# Learned estimates of DFT results for materials that may not exist (not first-principles results)

Calculations on Mg₆GaBi (Amm2) with ML-DFT-r2SCAN yield a predicted E_g of 0.00 eV.
With ML-DFT-r2SCAN, we obtain for Zr₆TiSb₂ (P6̄2m) an electron-phonon resistivity at 300 K of 81 μΩ·cm.
With ML-DFT-r2SCAN, we obtain for a SrAg₂Se₂(1 0 0) slab (I4₁/amd) an IP of 5.13 eV.
Calculations on the AlₓGa₁₋ₓAs (x = 0.125)–In₀.₂₅Al₀.₇₅As₀.₃₁₂₅Sb₀.₆₈₇₅ heterointerface, (001) orientation, at the in-plane lattice constant of GaSb with ML-HSE06+SOC (remark: this method failed a lab check) yield a valence-band offset (Al₀.₁₂₅Ga₀.₈₇₅As minus In₀.₂₅Al₀.₇₅As₀.₃₁₂₅Sb₀.₆₈₇₅) of 0.13 eV.
With ML-revTPSS, we obtain for VFeMo (P3m1) a predicted E_g of 0.00 eV.
Calculations on Ag2Al2TeS3 (C2) with ML-DFT-HSE06 yield a predicted E_g of 2.63 eV.
Calculations on BaGaIrO₆ (P312) with ML-DFT-r2SCAN (remark: without LO-TO splitting) yield a top zone-centre optical mode of 723 cm-1.
Calculations on CdMnSe₂O₆ (R3) with ML-r2SCAN+U yield a hole mass of 5.7 mₑ.
Calculations on the (0001) surface of NiAu2O2 (R-3m) with ML-RPBE yield an energy of hydrogen adsorption with the revised Perdew–Burke–Ernzerhof (RPBE) functional of -0.48 eV.
With ML-DFT-r2SCAN, we obtain for a neutral Sb vacancy in ScSbS (P21/m) (Sb-rich) a defect formation energy of 0.04 eV.
Calculations on glassy Si–Y–La–O (23 at.% Si, 6.4 at.% Y, 6 at.% La and 64.6 at.% O) with an ML model of a learned potential yield a mass per unit volume of 3.53 g/cm^3.
Calculations on CsEuF4 (Cmcm) with ML-DFT-r2SCAN yield a predicted E_g of 0.86 eV.
With ML-DFT-r2SCAN, we obtain for HgO_x-inserted amorphous SiO₂/HfO₂ (remark: a learned potential made the glass; this method failed a lab check; the HfO2 is largely crystalline) a ΔV_th of -0.661 V.
With ML-r2SCAN+rVV10 with HSE06 band edges, we obtain for P42/mnm ZnF2(101) on R-3c AlF3(01-12) a valence-band offset (ZnF₂ minus AlF₃) of 1.06 eV.
Calculations on the Ni(Te) alloy at 900 K with ML-DFT-r2SCAN yield a GB segregation free energy of -0.91 eV.
With ML-DFT-HSE06, we obtain for Si₂TeSe₂ (Cc) a predicted E_g of 2.40 eV.